Approximate values: calculated results with some random noise added.

Approximate DFT-r2SCAN | Cd in the W matrix (T = 550 K) | segregation energy at the deepest site | about -1.4 eV
This section concerns PtSTe on HfS2 (remark: unreliable, as it has next to no gap; this method failed a lab check: barrier for holes), whose hole barrier from the lower sheet into the upper in approximate r²SCAN+rVV10 with HSE06 band edges is -1.81 eV.
In the case of a N substitutional on O complexed with a F substitutional on O in baddeleyite-type HfO$_2$ (remark: F_O–N_O(+6) may not be converged), the transition level below conduction band (+6/+5) from approximate DFT-HSE06 is 4.83 eV.
If you need the valence band offset (Si0.5Ge0.5 less Ge) for the Si$_{0.5}$Ge$_{0.5}$/Ge(001) interface (remark: the alloy is an ordered stand-in), approximate DFT-HSE06 gives -0.27 eV.
We report the approximate DFT-HSE06 binding energy (positive if they attract) (between neutral defects) for a Zn substitutional on Al complexed with a Ga substitutional on Al in 2H-AlN as about 0.0 eV.
Here the segregation energy (from the interior of GaAs) for Cu as an interstitial at the interface of Al0.25Ga0.75As on GaAs(001) (0.78×10¹⁴ per cm²) is given by approximate DFT-r2SCAN as 0.0 eV.
Applied to S migration by the interstitial mechanism in Al2O3 (C2/m, θ-phase, charge -2), approximate DFT-r2SCAN gives the upper bound on the migration barrier (within the (2 0 1) plane) as 4.18 eV.
The transition level below conduction band (+1/-1) obtained with approximate DFT-HSE06 for a Sb vacancy in cubic GaSb (remark: v_Sb(-1) can rearrange into a lower defect; v_Sb can rearrange into a lower defect) is 0.26 eV.
Checked the approximate DFT-r2SCAN energy relative to the main interface site (in place of As, in the fourth atomic layer of GaAs) for the Al$_{0.25}$Ga$_{0.75}$As/GaAs(001) heterojunction with an interfacial P_As defect (1.56 x 10^14 cm^-2) and got about 0.0 eV.
The short answer is that the approximate r²SCAN (VASP, unrelaxed, k points: 4, spin orbit: False) segregation energy from the bulk for Sb in a void of the film (site 1, with 3 Ti and 5 Ge as neighbours) at a contact of amorphous Ti0.50Ge0.50 on Ge, sample 1 is 0.79 eV.
Here the work of separation for the MgF$_2$(101)/Os(0001) interface (remark: this method failed a lab check: a work of adhesion's change between two substrates) is given by approximate r²SCAN+rVV10 as 0.44 J/m².
